compound & symmetry & method & result \\
\hline
Tb$_3$Al$_4$Ga$_8$Ir$_3$ & C2/m, No. 12 & ML-r2SCAN & ω$_p$ 3.02 eV \\
ZrNiPdMg & F$\bar{4}$3m, No. 216 & ML-r2SCAN & ω$_p$ 5.11 eV \\
Mg2Rh3Be & Cmmm & ML-r2SCAN & ω$_p$ 6.52 eV \\
AlNiGa & P1 & ML-r2SCAN & ħω_p (r²SCAN) 3.93 eV \\
NaCr$_3$(ScO$_3$)$_4$ & R32, No. 155 & ML-r2SCAN+U & ω$_p$ 0.50 eV \\
YMgSn$_2$ & P4/nmm, No. 129 & ML-r2SCAN & ω$_p$ 4.47 eV \\
Sc$_4$Mn$_4$Si$_2$Ge$_2$IrPd & P$\bar{4}$m2, No. 115 & ML-r2SCAN & ω$_p$ 1.63 eV \\
Sc4Ga5Ge5Pd6 & P-1 & ML-r2SCAN & ω$_p$ 3.07 eV \\
Fe$_2$PdAl & F$\bar{4}$3m, No. 216 & ML-r2SCAN & ω$_p$ 6.22 eV \\
La$_3$NiRu & Pmmn, No. 59 & ML-r2SCAN & ω$_p$ 2.91 eV \\
Y$_2$Ti$_4$Sn$_8$IrW & Amm2, No. 38 & ML-r2SCAN & ω$_p$ 2.27 eV \\
RhCu$_3$Ca$_6$ & P3m1, No. 156 & ML-r2SCAN & ω$_p$ 2.74 eV \\
YbTiCu$_2$PdPb & Pmmm, No. 47 & ML-r2SCAN & ω$_p$ 2.71 eV \\
YNi3AlB & P6/mmm & an ML model of the bands' velocities (r2SCAN, with PBEsol's spin-orbit correction) & ħω_p (r²SCAN) 4.16 eV \\
LiSc$_3$Au$_4$ & Im$\bar{3}$m, No. 229 & ML-r2SCAN & ω$_p$ 5.37 eV \\
Sn$_8$Ge$_{16}$As$_9$ & P4/nmm, No. 129 & ML-r2SCAN+rVV10 & ω$_p$ 2.93 eV \\
SrIr2Al10 & Cmcm & ML-r2SCAN & ω$_p$ 2.62 eV \\
MnZrSe$_4$ & P2/m, No. 10 & ML-r2SCAN+rVV10 & ω$_p$ 1.41 eV \\
Ti$_3$MoIr$_2$ & P$\bar{3}$m1, No. 164 & ML-r2SCAN & ω$_p$ 3.13 eV \\
Ag$_2$Rh$_2$B & Cmce, No. 64 & ML-r2SCAN & ħω_p (r²SCAN) 4.46 eV \\
CsAg4Cl7 & I422 & ML-r2SCAN+rVV10 & ω$_p$ 1.61 eV \\
Nb$_7$In & Im$\bar{3}$m, No. 229 & ML-r2SCAN & ω$_p$ 4.95 eV \\
Hf5OsGe3 & P63/mcm & ML-r2SCAN & ω$_p$ 2.79 eV \\
CaZnBi$_2$ & P4/nmm, No. 129 & ML-r2SCAN+rVV10 & ω$_p$ 4.82 eV \\